Pb3LaSn2S8 in P1, (011) surface; ML-r2SCAN+rVV10; γ_surf: 0.4 J m⁻²